Surrogate-model predictions

When the Ti_Hf-Li_i pair in HfZrO4 (Pc) (an ordered alloy) is calculated with surrogate HSE06, the Fermi-level-dependent binding energy at the conduction band's bottom is 0.26 eV.

When the La_Ga-Zr_Ga pair in β-Ga2O3 is calculated with estimated HSE06, the defect-pair binding energy for La_Ga(0) + Zr_Ga(+1) → La_Ga–Zr_Ga(+1) is 0.1 eV.

We ran surrogate HSE06 on the nearest-neighbour pair of the W_Ga substitutional defect and interstitial K in wurtzite GaN (P63mc) and found that its pair binding energy at total charge 0 is 0.51 eV.

We ran ML-estimated HSE06 on the Ag_Hf-Li_Hf pair in polar orthorhombic HfO2 and found that its binding energy (Fermi level at the host's own trapped hole's level) is 0.59 eV.

When the N_B-Si_B complex in h-BN (P63/mmc) is calculated with ML-HSE06, the binding energy with the Fermi level at the valence band's top is -0.99 eV.

We ran ML-predicted HSE06 on N on Si's site next to S on C's site in 4H-SiC and found that its binding energy for E_F pinned at mid-gap is 1.68 eV.

We ran ML-predicted HSE06 on the 1NN complex of Ag on the In sublattice with Hf substituting for In in bixbyite In2O3 and found that its neutral complex dissociation energy is 2.03 eV.

We ran estimated HSE06 on a C interstitial paired with an O_i interstitial in α-Al2O3 and found that its fixed-charge binding energy (q = 0) is 2.29 eV.

We ran ML-estimated HSE06 on oxygen replacing a germanium atom paired with a S_Ge substitution in α-Ge and found that its binding energy when E_F lies at mid-gap is 2.23 eV.

We ran ML-predicted HSE06 hybrid DFT on tellurium at a substitutional site neighboring vanadium at a substitutional site in diamond cubic Si and found that its Eb (Te_Si (q = 0) + vanadium_Si (q = 0) ⇌ (Te_Si-vanadium_Si) (q = 0), positive if bound) is 1.45 eV.

We ran ML-HSE06 on a nearest-neighbor pair of a W_Zr substitution and potassium replacing a zirconium atom in monoclinic ZrO2 and found that its binding energy (positive if they attract) (Fermi level at the conduction band's bottom) is -0.19 eV.

When a nearest-neighbor pair of Si in place of one N atom and a Mn_Si substitution in β-Si3N4 is calculated with surrogate HSE06, the binding energy for Mn_Si(-2) + Si_N(-1) → Mn_Si–Si_N(-3) is -0.28 eV.

When the Te_C-O_i complex in C (Fd-3m) is calculated with surrogate HSE06, the energy released by the reaction Te_C(+1) + O_i(-2) → Te_C–O_i(-1) is 4.18 eV.

When a vacant S site next to interstitial N in 2H-MoS2 (P63/mmc) is calculated with ML-predicted HSE06, the binding energy (positive if they attract) (Fermi level at the conduction band's bottom) is 1.68 eV.

When As replacing an O atom next to Li replacing a Ga atom in crystalline InGaZnO4, with Ga and Zn ordered in rows is calculated with ML-estimated HSE06, the binding energy (positive if they attract) (As_O(+3) + Li_Ga(0) → As_O–Li_Ga(+3)) is 5.21 eV.

When P on O's site next to Si on Al's site in rhombohedral perovskite LaAlO3 is calculated with surrogate HSE06, the fixed-charge binding energy (q = +8) is -0.83 eV.